Estimates for ideal, clean interfaces

Compound & Theory & Remark & Result \\
\hline
P-62m Pt2Ge(10-10)/P63/m Ti3Se4(10-10) & surrogate r²SCAN+rVV10 & - & ideal work of separation (W_sep) 1.93 J m⁻² \\
Pm-3m Fe4N(100)/P4/mmm TiAlN2(110) [rock salt (100)] & surrogate r²SCAN+rVV10 & - & ideal work of separation (W_sep) 3.19 J m⁻² \\
Pm-3m CoAl(110) on Pnnm RuSb2(010) & surrogate r²SCAN+rVV10 & this method failed a lab check: work of separation & ideal work of separation (W_sep) 2.04 J m⁻² \\
I4/mcm Pt3Ge(101)/Pm-3m ZrRh3(110) & surrogate r²SCAN+rVV10 & - & ideal work of separation (W_sep) 4.17 J m⁻² \\
Fm-3m Al(110)/P4/mmm NbIr(110) & surrogate r²SCAN+rVV10 & - & ideal work of separation (W_sep) 3.92 J m⁻² \\
F-43m CuCl(110) on Pnma GeSe(001) & surrogate r²SCAN+rVV10 & - & ideal work of separation (W_sep) 0.4 J m⁻² \\
P-6m2 ZrTe(10-10)/C2221 Y3TaO7(010) & surrogate r²SCAN+rVV10 & this method failed a lab check: work of separation & ideal work of separation (W_sep) 0.91 J m⁻² \\
α-silicon nitride-structured Si3N4(0001)–Be(0001) interface & surrogate r²SCAN+rVV10 & this method failed its lab check & separation work 2.07 J m⁻² \\
Pm-3m CuAu3(111)/Fm-3m Rh(110) & surrogate r²SCAN+rVV10 & - & ideal work of separation (W_sep) 3.37 J m⁻² \\
I4/mmm NbPd3(112)/Fm-3m K2SiF6(111) & surrogate r²SCAN+rVV10 & this method failed a lab check: work of separation & ideal work of separation (W_sep) 0.41 J m⁻² \\
Pm-3m NdZn(110)/P63/mmc MoSe2(0001) & surrogate r²SCAN+rVV10 & this method failed a lab check: work of separation & ideal work of separation (W_sep) 1.07 J m⁻² \\
P63mc MoN(10-10)/P4/nmm PrOCl(001) & surrogate r²SCAN+rVV10 & this method failed a lab check: work of separation & ideal work of separation (W_sep) 0.61 J m⁻² \\
P42/mnm IrO2(101)/Cmc21 Al4CO4(010) & surrogate r²SCAN+rVV10 & this method failed a lab check: work of separation & ideal work of separation (W_sep) 1.81 J m⁻² \\
CaWO4(001)–Al3Sc(111) interface & surrogate r²SCAN+rVV10 & this method failed a lab check: a work of adhesion's change between two substrates & separation work 0.74 J m⁻² \\
Pnma LaCrO3(001)/Fd-3m Co3O4(110) & surrogate r²SCAN+rVV10 & - & ideal work of separation (W_sep) 2.47 J m⁻² \\
Fm-3m SrF2(111)/Pnma CaH2(100) & surrogate r²SCAN+rVV10 & - & ideal work of separation (W_sep) 0.66 J m⁻² \\
P63/mmc WB2(0001)/Fm-3m TaN(100) & surrogate r²SCAN+rVV10 & - & ideal work of separation (W_sep) 3.95 J m⁻² \\
P42/mnm IrO2(110)/Fm-3m NbC(100) & surrogate r²SCAN+rVV10 & - & ideal work of separation (W_sep) 2.55 J m⁻² \\
LaScO3(001)–Ca(111) interface & surrogate r²SCAN+rVV10 & this method failed a lab check: a work of adhesion's change between two substrates & separation work 1.16 J m⁻² \\
I4/mcm Mo5Si3(100)/I4/mmm MoSi2(001) & surrogate r²SCAN+rVV10 & - & ideal work of separation (W_sep) 4.02 J m⁻² \\
I41md TaAs(001)/Pm-3m YMg(100) & surrogate r²SCAN+rVV10 & - & ideal work of separation (W_sep) 3.32 J m⁻² \\
Pm-3m TmAu(111)/P63/mmc Pt2B(0001) & surrogate r²SCAN+rVV10 & - & ideal work of separation (W_sep) 3.6 J m⁻² \\
P4/nmm Ta2Se(001)/Fd-3m Lu2Ti2O7(100) & surrogate r²SCAN+rVV10 & this method failed a lab check: work of separation & ideal work of separation (W_sep) 0.85 J m⁻² \\
Fm-3m Au(111)/P63/mmc Co(10-11) & surrogate r²SCAN+rVV10 & - & ideal work of separation (W_sep) 3.05 J m⁻² \\